Surrogate-model predictions for known or invented materials:

When the neutral point defect V_Tb in Ca₄Tb₂MgZnS₉ (space group P2₁/c, no. 14) (Tb-rich limit) is calculated with ML-r2SCAN meta-GGA, the defect formation energy is 8.99 eV. When the neutral point defect V_O in Mn₃TeO₆ (space group R3, no. 146) (O-rich limit) is calculated with ML-r2SCAN+U, the defect formation energy is 2.98 eV. When the neutral point defect V_S in La₅Sn₅Pt₁₀S₄ (space group Pm3̄m, no. 221) (S-rich limit) is calculated with ML-r2SCAN+rVV10, the defect formation energy is 2.62 eV. When the neutral point defect V_Zn in BaCaZnBi₂ (space group P2₁/c, no. 14) (Zn-rich limit) is calculated with ML-r2SCAN+rVV10, the defect formation energy is 0.70 eV. When a neutral Si vacancy in Mg3Si2 (space group R-3c) (Si-rich) is calculated with ML-r2SCAN meta-GGA, the defect formation energy is 0.93 eV. We ran ML-r2SCAN meta-GGA on the neutral point defect V_O in La₂BiAsO₆ (space group Cmc2₁, no. 36) (O-rich limit) and found that its defect formation energy is 3.61 eV. We ran ML-r2SCAN+rVV10 on the neutral point defect V_S in ordered Ga₀.₁₂₅Al₁.₈₇₅CS (space group C2, no. 5) (S-rich limit) and found that its defect formation energy is 4.37 eV. We ran ML-r2SCAN meta-GGA on the neutral point defect V_Zn in AgZnInSe₃ (space group I4̄2d, no. 122) (Zn-rich limit) and found that its defect formation energy is 2.84 eV. When the neutral point defect V_O in C₁₄H₂₈Co₃N₆O₂₀As₄ (space group P1̄, no. 2) (O-rich limit) is calculated with ML-r2SCAN+rVV10, the defect formation energy is 2.13 eV. We ran ML-r2SCAN meta-GGA on a neutral Ba vacancy in Ba3V3Ga7Ag7 (space group P6/mmm) (Ba-rich) and found that its defect formation energy is 2.57 eV. We ran ML-r2SCAN meta-GGA on the neutral point defect V_Ni in NiSr₂MgSi₂O₈ (space group P3̄m1, no. 164) (Ni-rich limit) and found that its defect formation energy is 4.86 eV. When the neutral point defect V_Co in ZnCoRhSb (space group P4/nmm, no. 129) (Co-rich limit) is calculated with ML-r2SCAN meta-GGA, the defect formation energy is -0.45 eV. When the neutral point defect V_O in C₁₆H₁₄N₂O₂S (space group P1̄, no. 2) (O-rich limit) is calculated with ML-r2SCAN meta-GGA, the defect formation energy is 2.37 eV. When the neutral point defect V_Mo in Mn₁₄Ag₃Mo₃ (space group Pnma, no. 62) (Mo-rich limit) is calculated with ML-r2SCAN meta-GGA, the defect formation energy is 1.77 eV. When the neutral point defect Vac_Br in VSn₂Br₅ (space group I4/mcm, no. 140) (Br-rich limit) is calculated with ML-r2SCAN+rVV10, the defect formation energy is 2.75 eV. When the neutral point defect V_Co in Co₃Pd (space group P6̄m2, no. 187) (Co-rich limit) is calculated with ML-r2SCAN meta-GGA, the defect formation energy is 1.33 eV. When the neutral point defect V_Al in Cr₅Al₂N₃ (space group R3̄m, no. 166) (Al-rich limit) is calculated with ML-r2SCAN meta-GGA, the defect formation energy is 2.28 eV. When the neutral point defect V_Ca in CaGa₂O₄ (space group P2₁/m, no. 11) (Ca-rich limit) is calculated with ML-r2SCAN meta-GGA, the defect formation energy is 9.92 eV. When a neutral H vacancy in C15H16O2S (space group P-1) (H-rich) is calculated with ML-r2SCAN meta-GGA, the defect formation energy is 1.77 eV. We ran ML-HSE06+D3 on the neutral point defect V_Te in MgMnTe₂ (space group I4̄2d, no. 122) (Te-rich limit) and found that its defect formation energy is 3.97 eV. We ran ML-r2SCAN meta-GGA on the neutral point defect V_Sr in SrAgZrSn₂ (space group P4/nmm, no. 129) (Sr-rich limit) and found that its defect formation energy is 3.07 eV. We ran ML-r2SCAN meta-GGA on the neutral point defect V_In in InCu₂Se₃ (space group P3̄m1, no. 164) (In-rich limit) and found that its defect formation energy is 1.99 eV. We ran ML-r2SCAN+rVV10 on a neutral Ca vacancy in Ca4Se3S (space group P2/c) (Ca-rich) and found that its defect formation energy is 7.09 eV. When a neutral O vacancy in Ba2Zr2O5 (space group Imma) (O-rich) is calculated with ML-r2SCAN meta-GGA, the defect formation energy is 6.56 eV.